Crystal, Space group, Case, Method, Remark, Result
Hg3In2Te6, "C2, No. 5", -, ML-r²SCAN+rVV10, -, effective hole mass 0.5 m₀
BaMnGe, "P4/nmm, No. 129", -, ML-r2SCAN, -, direction-averaged coefficient of linear thermal expansion (CLTE) at room temperature 15 ppm/°C
monolayer SnS on Pt3Sn(111), -, -, ML-r²SCAN+rVV10 with HSE06 band edges, this method failed a lab check, n-SBH 1.1 eV
Ba3CdTe2PdO8, "P-31c, No. 163", -, ML-r2SCAN, -, m_e* 1.6 m₀
amorphous Zr96Ta4 oxynitride with 76% N, -, -, ML-r²SCAN+rVV10, a learned potential made the glass, energy of formation ΔE_f -2.2 eV per atom
Rh6Sn4P, "P6_3/mmc, No. 194", -, ML-r2SCAN, -, B_0 168 GPa
LiEu(SeO4)2, P-4n2, -, ML-r2SCAN, -, m_e* 23 m₀
VIr, "Pm-3m, No. 221", (1 1 0) slab, ML-r2SCAN, -, work function φ 4.7 eV
Cu(100) (Fm-3m) contact to InP(110) (F-43m), -, -, ML-r²SCAN+rVV10 with HSE06 band edges, this method failed a lab check, n-SBH 0.3 eV
Rb4Li2Ca3PdBr14, "P1, No. 1", -, ML-r²SCAN+rVV10, -, enthalpy of formation -1.9 eV per atom
YMg3As3, "R-3, No. 148", -, ML-r2SCAN, -, "isotopically pure average lattice thermal conductivity at room temperature (r2SCAN, BTE) 4 W/mK"
RbNa4TlAg2O4, "C2, No. 5", -, ML-r2SCAN, -, enthalpy of formation -1.0 eV per atom